A fitted model's guesses for materials that may not exist (not calculations).

[ML-r2SCAN+rVV10 with HSE06 band edges] Sb(0001)/brookite-type TiO2(110) stack: φ_Bn = 0.6 eV
[ML-r2SCAN+rVV10 with HSE06 band edges] Pt3Sn(111)/ScN(001) stack: φ_Bn = 0.1 eV
[ML-r2SCAN+rVV10 with HSE06 band edges] Pt(001)/AlPO4(10−12) stack: φ_Bn = 3.7 eV
[ML-r2SCAN+rVV10 with HSE06 band edges] Ir(111)/MgGa2O4(001) stack: φ_Bn = 2.1 eV
[ML-r2SCAN+rVV10 with HSE06 band edges] Cu(111)/ThO2(110) stack: φ_Bn = 3.3 eV
[ML-r2SCAN+rVV10 with HSE06 band edges] Ir(001) on KTaO3(110) (cubic perovskite structure): φ_Bn = 0.2 eV
[ML-r2SCAN+rVV10 with HSE06 band edges] Ni(001)/La2SiO5(100) stack: φ_Bn = 2.7 eV
[ML-r2SCAN+rVV10 with HSE06 band edges] In(101) on CuAlO2(01−12) (delafossite structure): φ_Bn = 1.3 eV